{"compound": "Ti2SnS6", "space_group": "#74", "method": "ML-r2SCAN+U", "modulus of rigidity [GPa]": 24.9}
{"compound": "Rb3BiO", "space_group": "#47", "method": "ML-r2SCAN+rVV10", "modulus of rigidity [GPa]": 8.7}
{"compound": "Er6In3Cu2Ni3", "space_group": "I4mm", "method": "ML-DFT (r2SCAN)", "modulus of rigidity [GPa]": 37.1}
{"compound": "Ho2ZnSb4", "space_group": "#115", "method": "ML-r2SCAN+rVV10", "modulus of rigidity [GPa]": 35.3}